IrGa in contact with GaAs(001) by ML-r2SCAN with HSE06 band edges (remark: this method failed a lab check) → E<sub>c</sub> − E<sub>F</sub> at the interface 0.65 eV
(0 0 1) monoclinic Sc<sub>12</sub>In<sub>2</sub>P<sub>4</sub>Se<sub>3</sub>S<sub>3</sub> surface (C2/m, monoclinic) by ML-r²SCAN → E<sub>vac</sub> − E<sub>F</sub> 4.07 eV
Zr8Al3Fe3O3 (Pmm2), (110) surface by ML-r²SCAN → E<sub>vac</sub> − E<sub>F</sub> 3.55 eV
cubic Ti<sub>6</sub>BeSb (Pm-3, cubic) by ML-r2SCAN+rVV10 → shear modulus 52 GPa